Compound & Symmetry & System & Theory & Remark & Result \\
\hline
In0.25Ga0.75As/Al0.5Ga0.5As0.9375P0.0625 on Si0.25Ge0.75(001) & - & - & ML-HSE06+SOC & this method failed a lab check & conduction-band edge of Al$_{0.5}$Ga$_{0.5}$As$_{0.9375}$P$_{0.0625}$ above that of In$_{0.25}$Ga$_{0.75}$As 0.5 eV \\
HfSn$_3$O$_8$ & #71 & - & ML-r²SCAN & - & shear elastic modulus 99 GPa \\
amorphous In$_{24.1}$Ga$_{8.5}$Zn$_{4.4}$Sn$_{3.2}$O$_{59.8}$ & - & - & ML-r²SCAN & a learned potential made the glass & static k value 15 \\
Li$_4$Sc$_3$PuTe$_8$ & #64 & - & ML-HSE06 & - & predicted energy gap 1.2 eV \\
Cu3W4S8 & Cm & Cu and W on each other's sites, charge: 0 & ML-r²SCAN & - & E$_f$ (close antisite pair) 3.2 eV \\
Im-3m W(110) on P42/nmc HgI2(001) & - & - & ML-r²SCAN+rVV10 with HSE06 band edges & this method failed a lab check & Schottky barrier height for electrons 0.3 eV \\
Ca$_4$Lu$_2$VF$_{18}$ & #216 & - & ML-r²SCAN+U & - & CBM effective mass 12 m_e \\
rhombohedral BaTiO$_3$(11$\bar{2}$0) grown on cubic PbTe(100) & - & - & ML-r²SCAN+rVV10 & this method failed a lab check & work of interfacial separation 0.5 J/m2 \\
Sc2HfN3 & C2/m & (100) surface & ML-r²SCAN & - & work function Φ 1.8 eV \\
Cu₂ZnGeS₄ (110) [I4̄2m]/LiAlSi (110) [F4̄3m] stack & - & - & ML-r²SCAN+rVV10 & this method failed a lab check & work of interfacial separation 1.2 J/m2 \\
amorphous Ta$_{13.3}$Ti$_{8.4}$B$_{8.1}$Ge$_{2.6}$O$_{67.5}$ & - & - & ML-r²SCAN with HSE06's shift & a learned potential made the glass; this method failed a lab check & predicted optical gap E$_{opt}$ from Tauc extrapolation 4.4 eV \\
barium dititanate & #62 & holmium substituting for barium (HoBa) & ML-HSE06 & further charges may be stable; 4f levels left out & (+/0) thermodynamic transition level above the valence band edge 4.1 eV \\
barium manganite & #15 & hydrogen in an interstitial position ($\mathrm{H_{i}}$) & an ML model of the study of a defect (r²SCAN, against HSE06's band edges) & further charges may be stable & defect formation energy for a midgap Fermi level, minimized over the allowed atomic chemical potentials 0.3 eV \\
(130)-oriented Nb$_{12}$NiSe$_3$S$_{14}$ surface & #63 & - & ML-r²SCAN+rVV10 & - & work function Φ 4.6 eV \\
Fr$_6$Zr$_4$Se$_{11}$ & #31 & - & ML-r²SCAN & without LO-TO splitting & highest-frequency Γ mode without LO–TO splitting 274 cm⁻¹ \\
interface between crystalline AgNi and amorphous SiO$_2$ & - & - & ML-r²SCAN & a learned potential made the glass & unrelaxed W$_{sep}$ 0.3 J/m2 \\
Rb6TeI4 & P4/mnc & - & ML-r²SCAN+rVV10 & without LO-TO splitting & highest-frequency Γ mode without LO–TO splitting 127 cm⁻¹ \\
interface between AgRe and amorphous ZrO$_2$ & - & - & ML-r²SCAN & a learned potential made the glass; this method failed a lab check & effective gate work function φ$_m$,eff 4.0 eV \\
OsSi$_4$As$_4$ & #1 & sulfur substituting for arsenic (SAs) & ML-DD-RSH-CAM & further charges may be stable & (+/0) thermodynamic transition level above the valence band edge 1.8 eV \\
Li2BaMgTe3 & C2/m & Sb on Te's site & an ML model of the study of a defect (r²SCAN, against HSE06's band edges) & further charges may be stable & defect formation energy for a midgap Fermi level, minimized over the allowed atomic chemical potentials 0.9 eV \\
amorphous indium-germanium-antimony (55 at.% In, 36 at.% Ge and 9 at.% Sb) & - & - & ML-r²SCAN+rVV10 & a learned potential made the glass & density (d) 6.5 g cm⁻³ \\
LaSe$_3$ & #63 & lanthanum interstitial migration, path: the easiest & ML-r²SCAN+rVV10 on a learned potential's paths & - & migration barrier 0.6 eV \\
BeTe(110)–Ti$_2$N interface & - & - & ML-r²SCAN with HSE06 band edges & this method failed a lab check & Schottky barrier height for electrons 1.7 eV \\
amorphous Mg$_{17.6}$Si$_{17.2}$Y$_{5.2}$O$_{59.9}$ & - & - & ML-r²SCAN & a learned potential made the glass & per-atom formation energy -3.1 eV atom⁻¹ \\
GaSb(100)–Ag$_3$Sn interface & - & - & ML-r²SCAN & - & γ$_{int}$ 0.5 J/m2 \\
Ta2AlB6 & P6/mmm & (21-31) surface & ML-r²SCAN & - & specific surface energy 1.7 J/m2 \\
SrFeIrGe$_2$ & #119 & neutral iridium vacancy (VIr), Ir-rich & ML-r²SCAN & - & E$_{form}$ 1.8 eV \\
amorphous Si$_{25.3}$Ti$_8$O$_{66.7}$ & - & - & ML-r²SCAN+rVV10 & a learned potential made the glass & elastic modulus (E) 63 GPa \\
La6IrZn2 & P-62m & - & ML-r²SCAN & - & bulk elastic modulus 41 GPa \\
amorphous Ho$_{0.5}$Y$_{0.5}$O$_{1.29}$N$_{0.14}$/GaN stack & - & - & ML-r²SCAN with hybrid band edges & a learned potential made the glass; this method failed a lab check; 4f levels left out & CBO (Ho$_{0.5}$Y$_{0.5}$O$_{1.29}$N$_{0.14}$ relative to GaN) 1.3 eV \\
C$_{14}$H$_6$K$_2$O$_{18}$Ac$_2$ & #2 & - & ML-r²SCAN+rVV10 & - & bulk elastic modulus 39 GPa \\
monolayer h-BN on Y(10-10) & - & - & ML-r²SCAN+rVV10 with HSE06 band edges & this method failed a lab check & Schottky barrier height for electrons 1.4 eV \\